ML-r2SCAN+U and HSE06 predicts that tetragonal Ba2CaFe2O6 (P-42m) has a high-frequency relative permittivity of 4.2.